# Machine-learning estimates for possibly hypothetical materials

1. CrCoRb2Se4 (space group Fddd): ML-r2SCAN vibrational free energy (50 K) 23.1 meV/atom
2. NiSr (space group P63/mmc): ML-r2SCAN+rVV10 vibrational free energy (50 K) 22.8 meV/atom
3. NiAg3F6 (space group P21/c): ML-r2SCAN+U vibrational free energy (50 K) 36.1 meV/atom
4. NaMoO(P2O7) (space group P212121): ML-r2SCAN+U vibrational free energy (50 K) 89.9 meV/atom
5. InAsSe (space group P-1): ML-r2SCAN+rVV10 vibrational free energy (50 K) 23.4 meV/atom
6. CoCaTeO6 (space group P312): ML-r2SCAN+U vibrational free energy (50 K) 75.0 meV/atom
7. CoCr3 (space group Pm-3n): ML-r2SCAN vibrational free energy (50 K) 40.7 meV/atom
8. FeRuTe4 (space group P2/m): ML-r2SCAN vibrational free energy (50 K) 31.4 meV/atom
9. strontium thorate (space group Pnma): ML-r2SCAN vibrational free energy (50 K) 46.4 meV/atom
10. YBi3S6 (space group R-3): ML-r2SCAN+rVV10 vibrational free energy (50 K) 28.0 meV/atom
11. CaAs4O7 (space group Pmn21): ML-r2SCAN vibrational free energy (50 K) 62.5 meV/atom
12. AgRbO (space group I4/mmm): ML-r2SCAN+rVV10 vibrational free energy (50 K) 34.1 meV/atom
13. Mo3CoTe6 (space group P6322): ML-r2SCAN vibrational free energy (50 K) 26.9 meV/atom
14. Ga2SrBa2As4 (space group C2/m): ML-r2SCAN+rVV10 vibrational free energy (50 K) 22.3 meV/atom
15. SnBeAs2 (space group I-42d): ML-r2SCAN vibrational free energy (50 K) 43.8 meV/atom
16. Pb3Zn3TeO14P2 (space group P321): ML-r2SCAN vibrational free energy (50 K) 70.0 meV/atom
17. CuCr4SiBS9 (space group P1): ML-r2SCAN vibrational free energy (50 K) 52.0 meV/atom
18. PbAg6F12 (space group R-3): ML-r2SCAN vibrational free energy (50 K) 30.1 meV/atom
19. U3In3ZrSe8 (space group P1): ML-r2SCAN+rVV10 vibrational free energy (50 K) 18.4 meV/atom
20. NaGePS (space group R3m): ML-r2SCAN vibrational free energy (50 K) 38.9 meV/atom
21. NdCsO2 (space group R-3m): ML-r2SCAN vibrational free energy (50 K) 37.6 meV/atom
22. LaNaTe2 (space group P1): ML-r2SCAN vibrational free energy (50 K) 16.7 meV/atom
23. Sc3V2Si3 (space group P63/mcm): ML-r2SCAN vibrational free energy (50 K) 46.6 meV/atom
24. BaHfB2O6 (space group R-3): ML-r2SCAN vibrational free energy (50 K) 91.7 meV/atom
25. niobium diarsenide (space group P6222): ML-r2SCAN vibrational free energy (50 K) 35.3 meV/atom
26. Ni4YO9 (space group P1): ML-r2SCAN vibrational free energy (50 K) 78.2 meV/atom
27. BaCoTeO6 (space group P312): ML-r2SCAN+U vibrational free energy (50 K) 70.2 meV/atom
28. MoSn2ZrO8 (space group P3m1): ML-r2SCAN vibrational free energy (50 K) 67.6 meV/atom
29. TmBi2O4F (space group P4/mmm): ML-r2SCAN vibrational free energy (50 K) 48.7 meV/atom
30. lithium barium orthophosphate (space group P-1): ML-r2SCAN vibrational free energy (50 K) 81.8 meV/atom
31. tribarium diantimonide (space group P-3m1): ML-r2SCAN+rVV10 vibrational free energy (50 K) 12.2 meV/atom
32. Sr5Sb2O2 (space group P4/mmm): ML-r2SCAN+rVV10 vibrational free energy (50 K) 27.6 meV/atom